Approximate values from a learned model for possibly hypothetical materials (not first-principles results)

[ML-r2SCAN and r2SCAN+rVV10] Ag2TeI4 (I4/m): ε(0) = 11.2
[ML-r²SCAN] CaCO3 (Pnma): ε(0) = 8.8
[ML-r2SCAN+U and HSE06] Bi4Ga3V3La2P12O6 (P2_1/c): ε(0) = 19.4
[ML-r2SCAN+U and HSE06] CoZnMg14O16 (Pmmm): ε(0) = 10.2
[ML-HSE] MgBeNiO3 (P3m1): ε(0) = 10.2
[ML-r²SCAN] K2Si2O5 (I41): ε(0) = 5.66
[ML-r2SCAN+U, with HSE06's ε∞] NaLi2V3O9 (P1): ε(0) = 9.2
[ML-r²SCAN] ZrTiNi2Sn2 (Pm): ε(0) = 27.7
[ML-r²SCAN] NbLaO4 (C2/c): ε(0) = 23.0
[ML-r²SCAN] ThPb3K2F12 (P-6): ε(0) = 22.6
[ML-r²SCAN] Be2Mg3Er6Si2S6O12 (P-4m2): ε(0) = 14.6
[ML-r²SCAN] Cs3La2YO6 (C2/m): ε(0) = 23.1
[ML-r²SCAN] BeRbSb (P21/c): ε(0) = 9.2
[ML-r²SCAN] AuVAl2O6 (P2): ε(0) = 17.2
[ML-r2SCAN and r2SCAN+rVV10] AgRb5P2 (Immm): ε(0) = 10.9
[ML-r²SCAN] CdBe2Te3 (Cc): ε(0) = 9.5